A fitted model's guesses for real and hypothetical materials.

[ML-r²SCAN+rVV10 with HSE06 band edges] Fm-3m RbH(100)/Cmc21 Sr2Nb2O7(010): ΔE_c (RbH relative to Sr2Nb2O7) = 2.03 eV
[ML-r²SCAN+rVV10 with HSE06 band edges] P-3m1 La2O2Se(0001) on Pnma BaCO3(001): ΔE_c (La2O2Se relative to BaCO3) = -0.62 eV
[ML-r²SCAN+rVV10 with HSE06 band edges] R-3m GaGeTe(0001)/Pnma SrGd2O4(100) (remark: 4f levels left out): ΔE_c (GaGeTe relative to SrGd2O4) = -3.69 eV
[ML-r²SCAN+rVV10 with HSE06 band edges] P-3m1 MgCl2(0001)/R-3m TlSbTe2(11-20): ΔE_c (MgCl2 relative to TlSbTe2) = 2.29 eV
[ML-r²SCAN+rVV10 with HSE06 band edges] Pmn21 AgCd2GaS4(100) on Pm-3m SrTiO3(100): ΔE_c (AgCd2GaS4 relative to SrTiO3) = 0.18 eV
[ML-r²SCAN+rVV10 with HSE06 band edges] R-3 CaSnO3(01-12)/P63/mmc LaSeF(10-12), lattice match 2: ΔE_c (CaSnO3 relative to LaSeF) = 0.22 eV
[ML-r²SCAN+rVV10 with HSE06 band edges] R-3m RbSmO2(0001)/P63/mmc InGaO3(11-20) (remark: 4f levels left out): ΔE_c (RbSmO2 relative to InGaO3) = 4.09 eV
[ML-r²SCAN+rVV10 with HSE06 band edges] I-4 ZnAl2Se4(100)/P63/mmc WSe2(0001): ΔE_c (ZnAl2Se4 relative to WSe2) = -0.56 eV